Approximate values: calculated results with some random noise added.

Approximate HSE06 | the Nb_Zr–Ge_Zr complex in m-zirconium dioxide | association energy (positive = bound) for neutral pair from neutral constituents | 0.15 eV
Result for the P_Se–Cl_Se complex in 2H-tungsten diselenide, approximate r2SCAN level, minimum energy found with respect to the nearest pair for charge 0 and defect–defect distance 4.93 Å: about 0.53 eV.
Next is crystalline IrNb on amorphous ZrO2 (remark: a learned potential made the glass), where approximate r2SCAN puts the rigid work of separation at 3.87 J/m².
The approximate HSE06 prediction for the association energy (positive = bound) for neutral pair from neutral constituents of the Y_Zr–Si_Zr complex in m-zirconium dioxide is 0.53 eV.
The approximate HSE06 + SOC band offset CBM(Si0.75Ge0.25) − CBM(Si0.875Ge0.125) for Si0.875Ge0.125/Si0.75Ge0.25 (substrate: Si0.75Ge0.25(001)) is about 0.15 eV.
Applied to the Hf_Zr–Ca_Zr complex in monoclinic zirconium dioxide (P21/c) (remark: the host may rearrange around Ca_Zr–Hf_Zr(0); the host may rearrange around Ca_Zr(0)), approximate r2SCAN gives the association energy (positive = bound) for Ca_Zr× + Hf_Zr× -> (Ca_Zr–Hf_Zr)× as about -0.1 eV.
We report the approximate HSE06 (−2/−1) defect level below the bottom of the conduction band for Al on Hf's site next to Ti on Hf's site in HfO2 (Pca21) as about 1.90 eV.
We report the approximate r2SCAN dopant–vacancy binding energy (positive for a bound pair) for diffusion of the Mn_Ru-V_Ru complex in Ru (ruthenium metal) as about 0.2 eV.
Applied to diffusion of the Y_Sn-V_Sn complex in SnO2 (stannic oxide) (P42/mnm, rutile, q=-5) (remark: r2SCAN's barrier changed by -0.40 eV from the smaller supercell to the larger, so it may not be converged in the cell's size; The guest and the vacancy have formal charges of one sign, so they may repel, and be kept together only by the definition), approximate HSE06 gives the energy barrier for three-dimensional migration as about 1.93 eV.
The (+1/+2) defect level above the top of the valence band obtained with approximate r2SCAN for the O_i–Sn_Si complex in alpha-quartz silicon dioxide is -0.59 eV.
System: Al- or In-site Fe at the In0.5Al0.5As-on-InP(001) interface (1.43×10¹⁴ per cm²); functional: approximate HSE06; change in the band discontinuities ΔEv and ΔEc (In0.5Al0.5As minus InP): 0.0 eV.
The table lists the approximate r2SCAN upper bound to the energy barrier for migration in three dimensions for interstitial sulfur diffusion in HfO2 (hafnia) (Pca21, polar orthorhombic, q=-2) as 2.33 eV.
The table lists the approximate r2SCAN+rVV10 work of separation per unit area for Pnma Sr2Ge(100) on R-3c Ga2O3(10-11) as 1.7 J/m².
At the approximate PBE0 level, the (−1/0) defect level above the top of the valence band for the V_B–Be_B complex in h-boron nitride (remark: Be_B–v_B(0) can rearrange into a lower defect; Be_B–v_B(0) has rearranged away from the named sites; Be_B–v_B can rearrange into a lower defect) is 2.17 eV.
For the energy barrier for three-dimensional migration for interstitial carbon diffusion in BN (boron nitride) (F-43m, zinc-blende, q=0), the approximate r2SCAN value is 1.65 eV.
In the approximate dielectric-dependent hybrid + SOC description of β-In0.25Ga1.75O3/β-Al0.25In0.25Ga1.5O3 (substrate: β-In0.25Ga1.75O3(010)) (remark: this method failed a lab check: barrier for holes), the band offset VBM(β-In0.25Ga1.75O3) − VBM(β-Al0.25In0.25Ga1.5O3) is about -0.1 eV.
The approximate r2SCAN+rVV10 with HSE06 band edges value of the p-type Schottky barrier for Pa-3 CoS2(100) on P41212 MgAs4(101) (remark: this method failed a lab check: a barrier's change between two metals on one substrate) is 0.6 eV.
For the segregation energy from bulk Si for H (interstitial) at the boundary between the Si0.5Ge0.5 layer and the underlying Si(110) (0.6×10¹⁴ per cm²) (remark: the alloy is an ordered stand-in), the approximate r2SCAN value is 0.03 eV.
